Surrogate-model predictions

PrMg(110)/Mg2Ge(110) / estimated r2SCAN+rVV10 (remark: this method failed a lab check: work of separation) / ideal work of separation (W_sep) 1.58 J m⁻²
LaZn5(0001)/TiO2(101) (P4_2/mnm) / estimated r2SCAN+rVV10 (remark: this method failed a lab check: work of separation) / ideal work of separation (W_sep) 1.55 J m⁻²